Estimates for ideal, clean interfaces

Calculations on I41/amd YSi2(001) on Pnnm PtGe2(101) with ML-predicted r2SCAN+rVV10 yield an interfacial work of separation of 2 J/m².